# Neural-network predictions for possibly hypothetical materials (not calculations)

[ML-r2SCAN+rVV10] HfSe₂ monolayer contacted by In (101): energy per unit area to separate the interface into unrelaxed slabs = 0.48 J/m2
[an ML model of a learned potential] amorphous silicon-sulfur (82 at.% Si and 18 at.% S): specific mass = 3.13 g cm⁻³